Predictions of a model fitted to DFT (not simulated directly):

crystal, method, remark, result
"CdSe/AlxGa1−xAs (x = 0.1875) heterojunction, pseudomorphic on AlAs0.0625P0.9375(001)", ML-HSE06 with spin–orbit coupling, this method failed a lab check, valence band offset ΔE_v (positive if lower in Al0.1875Ga0.8125As) -0.53 eV
AlAs0.875Sb0.125/In0.375Al0.625As0.5625Sb0.4375 on InAs(001), ML-HSE06 with spin–orbit coupling, this method failed a lab check, valence band offset ΔE_v (positive if lower in In0.375Al0.625As0.5625Sb0.4375) -0.17 eV
"Si1−xGex (x = 0.15625)/AlP1−xSbx (x = 0.125) heterojunction, pseudomorphic on AlP(001)", ML-HSE06 with spin–orbit coupling, this method failed a lab check, valence band offset ΔE_v (positive if lower in AlP0.875Sb0.125) 0.36 eV
"HgxMg1−xTe (x = 0.125)/MgSe1−xTex (x = 0.875) heterojunction, pseudomorphic on MgTe(001)", ML-HSE06 with spin–orbit coupling, this method failed a lab check, valence band offset ΔE_v (positive if lower in MgSe0.125Te0.875) 0.19 eV
"InxGa1−xSb (x = 0.1875)/InAs heterojunction, pseudomorphic on GaSb(001)", ML-HSE06 with spin–orbit coupling, this method failed a lab check, valence band offset ΔE_v (positive if lower in InAs) 0.64 eV
In0.6875Al0.3125As/InP on In0.375Al0.625As(001), ML-HSE06 with spin–orbit coupling, this method failed a lab check, valence band offset ΔE_v (positive if lower in InP) 0.36 eV
"Al0.6875Ga0.3125As0.875P0.125/In0.3125Al0.6875As0.9375P0.0625 heterojunction, pseudomorphic on In0.375Al0.625As(110)", ML-HSE06 with spin–orbit coupling, this method failed a lab check, valence band offset ΔE_v (positive if lower in In0.3125Al0.6875As0.9375P0.0625) 0.05 eV
"Ga0.8125Al0.1875As0.4375Sb0.5625/In0.625Ga0.375As0.1875Sb0.8125 heterojunction, pseudomorphic on In0.25Al0.75Sb(001)", ML-HSE06 with spin–orbit coupling, this method failed a lab check, valence band offset ΔE_v (positive if lower in In0.625Ga0.375As0.1875Sb0.8125) -0.02 eV
"AlN/In0.0625Al0.8125Ga0.125N heterojunction, pseudomorphic on ZnO(0001)", ML-HSE06 with spin–orbit coupling, this method failed a lab check, valence band offset ΔE_v (positive if lower in In0.0625Al0.8125Ga0.125N) -0.02 eV
"In0.125Ga0.875As0.125Sb0.875/AlAs1−xSbx (x = 0.9375) heterojunction, pseudomorphic on In0.375Al0.625Sb(001)", ML-HSE06 with spin–orbit coupling, this method failed a lab check, valence band offset ΔE_v (positive if lower in AlAs0.0625Sb0.9375) 0.46 eV
"InxGa1−xP (x = 0.75)/AlAs1−xPx (x = 0.1875) heterojunction, pseudomorphic on In0.5Ga0.5P0.5Sb0.5(001)", ML-HSE06 with spin–orbit coupling, this method failed a lab check, valence band offset ΔE_v (positive if lower in AlAs0.8125P0.1875) 0.05 eV
"In0.0625Al0.9375As0.875Sb0.125/In0.0625Ga0.9375As0.6875P0.3125 heterojunction, pseudomorphic on In0.0625Ga0.9375As(001)", ML-HSE06 with spin–orbit coupling, this method failed a lab check, valence band offset ΔE_v (positive if lower in In0.0625Ga0.9375As0.6875P0.3125) -0.17 eV
"In0.1875Ga0.8125As0.0625Sb0.9375/GaAs1−xSbx (x = 0.75) heterojunction, pseudomorphic on AlSb(110)", ML-HSE06 with spin–orbit coupling, this method failed a lab check, valence band offset ΔE_v (positive if lower in GaAs0.25Sb0.75) 0.02 eV
"Al0.1875Ga0.8125As0.625P0.375/AlP heterojunction, pseudomorphic on InP(001)", ML-HSE06 with spin–orbit coupling, this method failed a lab check, valence band offset ΔE_v (positive if lower in AlP) 0.62 eV
"Si1−xGex (x = 0.25)/GaAs1−xSbx (x = 0.5625) heterojunction, pseudomorphic on Si(001)", ML-HSE06 with spin–orbit coupling, this method failed a lab check, valence band offset ΔE_v (positive if lower in GaAs0.4375Sb0.5625) -0.89 eV
"AlSb/InxAl1−xSb (x = 0.0625) heterojunction, pseudomorphic on GaSb(001)", ML-HSE06 with spin–orbit coupling, this method failed a lab check, valence band offset ΔE_v (positive if lower in In0.0625Al0.9375Sb) -0.06 eV